Machine-learning estimates, not calculations

crystal & space group & case & method & result \\
\hline
α-Al2O3 & - & Sn substituting for Al adjacent to F at an interstitial site & surrogate HSE06 & binding energy of the pair in charge state +1 0.18 eV \\
HfO2 & Pca21 & Mg on the Hf site beside Fe on the Hf site & ML-predicted HSE06 & binding energy (positive if they attract) (Fe_Hf(0) + Mg_Hf(-2) → Fe_Hf–Mg_Hf(-2)) 0.27 eV \\
4H-SiC & - & nearest-neighbour configuration of H at an interstitial site and one Ru atom in place of a host Si atom & ML-HSE06 & binding energy, neutral complex from neutral partners 1.98 eV \\